## Na4PdGeS6 in P4/mmm
ML-r2SCAN results
density of states effective mass for electrons: 1.5 m_0

## BeAu2O4 in I41/amd, no. 141
ML-r2SCAN results
density of states effective mass for electrons: 2.0 m_0